Values estimated by a neural network for real and hypothetical materials (not simulated directly)

At the ML-DFT (r2SCAN) level, SrPdV2O8 [P-3m1] shows a shear modulus of 26.1 GPa.
At the ML-r2SCAN and r2SCAN+rVV10 level, Ba4Lu3Co3Te4Se3 [P1] shows an εs of 18.8.
At the ML-r2SCAN+rVV10, quasi-harmonic to first order level, LiTaSe2 [P6_3/mmc] shows a r2SCAN-calculated average linear thermal expansivity at T = 300 K of 13.2 10⁻⁶/K.
At the ML-r2SCAN+rVV10 with HSE06 band edges level, P21/m ZrS3(001) on P42/mnm GeO2(110) shows a valence-band offset (ZrS3 minus GeO2) of 2.76 eV.
At the ML-hybrid DFT (HSE06) level, Rb6Pu3I8Br4Cl6 [C2/c] shows an estimated bandgap of 1.29 eV.
At the ML-r2SCAN+rVV10 with HSE06 band edges level, P2_1/c La2Si2O7(001)/P6_3/mmc WSe2(0001) shows a valence-band offset (La2Si2O7 minus WSe2) of -2.31 eV.
At the ML-DFT-PBEsol level, Ti3Sb3Te [I-43m] shows a shear modulus of 45.8 GPa.
According to ML-DFT (r2SCAN), Zr2Mn17 [Cm] has an estimated bandgap of 0.00 eV.
At the ML-DFT (r2SCAN) level, a (02-1) slab of RuGa2 [P1] (from the bulk band edges) shows an ionization energy of 4.32 eV.
At the ML-DFT (r2SCAN) level, the (10-14) surface of Sb5Te11 [R-3m] shows a surface energy per unit area of 0.17 J m⁻².
According to ML-DFT (r2SCAN), CuAl2O4 [I4_1/amd] has an estimated bandgap of 0.63 eV.
According to ML-DFT (r2SCAN), a (310) slab of Cd2ZnSe3 [Cmc2_1] (from the bulk band edges) has an ionization energy of 5.96 eV.
According to ML-r2SCAN+rVV10 with HSE06 band edges, P-3m1 ZrSe2(0001) on R-3m NiBr2(0001) has a valence-band offset (ZrSe2 minus NiBr2) of 1.35 eV.
According to ML-r2SCAN+rVV10 on a learned potential's paths, diffusion of interstitial H in HZnOI [Pmma] (ion charge: 1, path: the easiest) has an E_mig of 0.22 eV.
According to ML-r2SCAN+rVV10, a Sb(0001)/delafossite-structured PdCoO2(01−11) stack (remark: this method failed a lab check) has a work of interfacial separation per unit area of 1.11 J m⁻².
According to ML-hybrid DFT (HSE06), Zr8Mo4O16(NO4)(SbO4)7 [P1] has an estimated bandgap of 4.12 eV.